Surrogate-model predictions for real and hypothetical materials:

ML-r²SCAN predicts that SrAuZn3 [Cmcm, no. 63] has a predicted E_gap of 0.0 eV.